Estimates for ideal, clean interfaces

1. cobalt monogermanide (110) on a sodium(100) substrate: ML-estimated r2SCAN+rVV10 work of interfacial separation 1.5 J/m²
2. magnesium sulfide (100) on a Cu3VS4(110) substrate: ML-estimated r2SCAN+rVV10 work of interfacial separation 0.68 J/m²
3. tungsten trioxide (001) on a palladium disulfide (001) substrate: ML-estimated r2SCAN+rVV10 work of interfacial separation 0.3 J/m²
4. silver thioarsenate (110) on a Cu2HgSiSe4(110) substrate: ML-estimated r2SCAN+rVV10 work of interfacial separation 0.55 J/m²